A dilute Cu solute in W (Pm-3n) was studied in ML-DFT (r2SCAN), where its solution energy E_sol (elemental solute reference) equals 1.23 eV.

A dilute Sr dopant in rhombohedral bismuth (R-3m) was studied in ML-r2SCAN+rVV10, where its solution energy E_sol (elemental solute reference) equals -1.23 eV.